# Approximate values from a learned model for real and hypothetical materials (not calculations)

amorphous Ge17Sb10Si60Te13 / ML-r²SCAN with HSE06's shift (remark: a learned potential made the glass; this method failed a lab check) / predicted Tauc gap: 0.77 eV
amorphous Fe67Zr29Si4 oxide / ML-r²SCAN with HSE06's shift (remark: a learned potential made the glass; this method failed a lab check) / predicted Tauc gap: 4.09 eV
amorphous Sb12Ge12Se63Te13 / ML-r²SCAN with HSE06's shift (remark: a learned potential made the glass; this method failed a lab check) / predicted Tauc gap: 1.28 eV
Ti<sub>0.63</sub>B<sub>0.27</sub>Ba<sub>0.1</sub>O<sub>0.481</sub>N<sub>0.856</sub> glass / ML-r²SCAN with HSE06's shift (remark: a learned potential made the glass; this method failed a lab check) / predicted Tauc gap: 2.92 eV
amorphous B14Ge12La28Se46 / ML-r²SCAN with HSE06's shift (remark: a learned potential made the glass; this method failed a lab check) / predicted Tauc gap: 2.05 eV
(ZrO<sub>2</sub>)<sub>0.477</sub>(Ta<sub>2</sub>O<sub>5</sub>)<sub>0.179</sub>(Al<sub>2</sub>O<sub>3</sub>)<sub>0.146</sub>(SiO<sub>2</sub>)<sub>0.199</sub> glass / ML-r²SCAN with HSE06's shift (remark: a learned potential made the glass; this method failed a lab check) / predicted Tauc gap: 5.04 eV
Si<sub>23</sub>As<sub>43</sub>Te<sub>16</sub>Se<sub>18</sub> glass (at.%) / ML-r²SCAN with HSE06's shift (remark: a learned potential made the glass; this method failed a lab check) / predicted Tauc gap: 1.21 eV
Si<sub>18</sub>Sb<sub>29</sub>Se<sub>53</sub> glass (at.%) / ML-r²SCAN with HSE06's shift (remark: a learned potential made the glass; this method failed a lab check) / predicted Tauc gap: 1.45 eV